Estimates for ideal, clean interfaces

Compound; Method; Remark; Work of separation [J/m²]
dysprosium (10-10) (P63/mmc)/NbRu (110) (P4/mmm) junction; ML-estimated r2SCAN+rVV10; -; 3.31
YIr2 (110) (Fd-3m)/iridium (100) (Fm-3m) junction; ML-estimated r2SCAN+rVV10; -; 4.69
Immm V3B4(001) on P3121 BaZnO2(01-12); ML-estimated r2SCAN+rVV10; this method failed a lab check: work of separation; 2.3
praseodymium oxychloride (001) (P4/nmm)/InGaO3 (11-20) (P63/mmc) junction; ML-estimated r2SCAN+rVV10; -; 0.68
zinc telluride (111)A (F-43m)/Ca2PI (0001) (R-3m) junction; ML-estimated r2SCAN+rVV10; -; 0.85
niobium diarsenide (20-1) (C2/m)/rhenium (0001) (P63/mmc) junction; ML-estimated r2SCAN+rVV10; -; 3.26
niobium nitride (100) (Fm-3m)/nickel bromide (0001) (R-3m) junction; ML-estimated r2SCAN+rVV10; this method failed a lab check: work of separation; 0.53
P-3m1 MgO2H2(0001) on P42/m La2Pd2O5(110); ML-estimated r2SCAN+rVV10; -; 0.98
strontium hydride (100) (Pnma)/cadmium diphosphide (100) (Pna21) junction; ML-estimated r2SCAN+rVV10; -; 0.78
P63/mcm Hf5Ge3(10-10) on P-421m BaTe3(001); ML-estimated r2SCAN+rVV10; this method failed a lab check: work of separation; 2.49
zinc sulfide (110) (F-43m)/scandium vanadate (101) (I41/amd) junction; ML-estimated r2SCAN+rVV10; -; 0.62
scandium trialuminide (110) (Pm-3m)/indium antimonide (110) (F-43m) junction; ML-estimated r2SCAN+rVV10; this method failed a lab check: work of separation; 1.36
platinum (110) (Fm-3m)/YZn (111) (Pm-3m) junction; ML-estimated r2SCAN+rVV10; -; 5.46
rhodium (111) (Fm-3m)/strontium orthovanadate (0001) (R-3m) junction; ML-estimated r2SCAN+rVV10; this method failed a lab check: work of separation; 0.78
Ni3Sn4 (001) (C2/m)/potassium magnesium fluoride (100) (Pm-3m) junction; ML-estimated r2SCAN+rVV10; this method failed a lab check: work of separation; 0.4
HgIn (01-12) (R-3m)/Mo3Ge (100) (Pm-3n) junction; ML-estimated r2SCAN+rVV10; -; 2.46